Within ML-r2SCAN+rVV10 with HSE06 band edges, Pa-3 CoS2(100) on Pnma Sr2Si(100), fit 3 (remark: this method failed a lab check) is found to have an n-type Schottky barrier of 0.77 eV. Within ML-DFT (r2SCAN), Mo3Rh2N (P4132, No. 213) is found to have an enthalpy of formation of -0.28 eV atom⁻¹. Ta2Pd3Ga (Pmma, No. 51) was studied in ML-DFT (r2SCAN), where its intraband plasma frequency equals 3.89 eV. Within ML-DFT (r2SCAN), K4P2O6·4H2O (Cc, No. 9) is found to have a mh* of 17.1 mₑ.